Estimates for ideal, clean interfaces

crystal & method & remark & work of separation [J/m²] \\
\hline
cubic copper tantalum selenide (110) grown on cubic ceria (110) & estimated r2SCAN+rVV10 & - & 0.84 \\
tetragonal FeNi (001) grown on monoclinic alumina (100) & estimated r2SCAN+rVV10 & this method failed a lab check: work of separation & 0.93 \\
cubic ZrRu (111) grown on trigonal tin diselenide (0001) & estimated r2SCAN+rVV10 & this method failed a lab check: work of separation & 3.14 \\
tetragonal lanthanum oxyfluoride (101) grown on cubic rubidium hexachloroplatinate (110) & estimated r2SCAN+rVV10 & - & 0.25 \\
cubic ruthenium aluminide (100) grown on cubic TmIn$_{3}$ (100) & estimated r2SCAN+rVV10 & - & 4.17 \\
I4/mcm Mo5Si3(110) on Im-3m Na(110) & estimated r2SCAN+rVV10 & - & 1.54 \\
P4/mmm TiAlN2(110) [rock salt (100)] on Fd-3m LiZn(100) & estimated r2SCAN+rVV10 & - & 1.95 \\
cubic niobium nitride (100) grown on tetragonal actinium oxychloride (001) & estimated r2SCAN+rVV10 & this method failed a lab check: work of separation & 0.64 \\
monoclinic CuAl (11$\bar{2}$) grown on cubic YbIn (110) & estimated r2SCAN+rVV10 & - & 2.1 \\
Pnma BaI2(100) on P21/c TaON(100) & estimated r2SCAN+rVV10 & - & 0.67 \\
tetragonal gadolinium vanadate (110) grown on orthorhombic K$_{2}$PtS$_{2}$ (001) & estimated r2SCAN+rVV10 & - & 0.39 \\
tetragonal indium bismuthide (102) grown on cubic ruthenium aluminide (100) & estimated r2SCAN+rVV10 & - & 3.39 \\
monoclinic Ta$_{6}$S (001) grown on trigonal strontium metaantimonate (10$\bar{1}$1) & estimated r2SCAN+rVV10 & this method failed a lab check: work of separation & 4.2 \\
tetragonal strontium molybdate (001) grown on orthorhombic AlInN$_{2}$ (010) [wurtzite (10-10)] & estimated r2SCAN+rVV10 & - & 0.91 \\
hexagonal magnesium (10$\bar{1}$1) grown on cubic YbHg (110) & estimated r2SCAN+rVV10 & - & 1.64 \\
cubic CoGa (111) grown on orthorhombic zirconium monogermanide (010) & estimated r2SCAN+rVV10 & - & 3.72 \\